Values estimated by a neural network:

When S replacing N (S_N) in magnesium cyanamide (#194) is calculated with ML-r2SCAN with HSE06 band edges (remark: further charges may be stable), the transition level above valence band (+1/0) is 2.71 eV. When Ge on P's site in MgSiP2 (P-4m2) is calculated with ML-hybrid DFT (HSE06) (remark: further charges may be stable), the transition level above valence band (+1/0) is 0.41 eV. We ran ML-hybrid DFT (HSE06) on Cl on O's site in MgSeO4 (Cmcm) (remark: further charges may be stable) and found that its transition level above valence band (+1/0) is 2.79 eV. When C vacancy in C5H6N3Br (P-1) is calculated with ML-hybrid DFT (HSE06) (remark: further charges may be stable), the transition level above valence band (+1/0) is 0.12 eV.